Neural-network predictions for real and hypothetical materials:

1. largely disordered Ti3Co in contact with amorphous ZrO2: ML-DFT (r2SCAN) (remark: a learned potential made the glass) work per unit area to separate the interface without relaxation 4.7 J/m^2
2. NaMnGe2S6 (space group C2/c, no. 15), (110) surface plane, from the bulk band edges: ML-hybrid DFT (HSE06) ionization energy 6.4 eV
3. cubic TiW (110) [bcc (110)]/C15 NdPt2 (111) interface: ML-r2SCAN+rVV10 (remark: this method failed a lab check) work of interfacial separation 3.8 J/m^2
4. NbPd9In2 (space group P4/mmm, no. 123): ML-DFT (r2SCAN) predicted band gap Eg 0.0 eV
5. RhCu2Ge2 (space group I4/mmm, no. 139), (103) surface plane: ML-DFT (r2SCAN) E_ads of NH3 (r2SCAN) -0.8 eV
6. ordered NaBr0.75Cl0.25 (space group Pm-3m, no. 221): ML-r2SCAN+rVV10 predicted band gap Eg 5.2 eV
7. a-Sb0.73Si0.17In0.1: ML-r2SCAN+rVV10 (remark: a learned potential made the glass) material density 5.7 g/cm^3
8. largely disordered NiTi on amorphous SiO2: ML-DFT (r2SCAN) (remark: a learned potential made the glass; this method failed a lab check) effective work function 3.8 eV
9. CuBTeSe (space group Cc): ML-DFT (r2SCAN) ε_inf 10
10. Sr3GeS (space group Pnma, no. 62): ML-r2SCAN+rVV10, averaged at 300 K avg. mh* 0.6 m_e
11. interface of Sr0.5Pb0.5Sn0.5Ti0.5O3 with SrSnxTi1−xO3 (x = 0.75), coherently strained to (001)-oriented Ba0.5Sr0.5TiO3: an ML model of a dielectric-dependent hybrid with spin–orbit coupling (remark: this method failed a lab check) conduction band offset Ec(second layer) − Ec(first layer) 0.4 eV
12. bilayer HfNBr: ML-r2SCAN+rVV10 (remark: this method failed a lab check) interlayer separation energy 0.25 J/m^2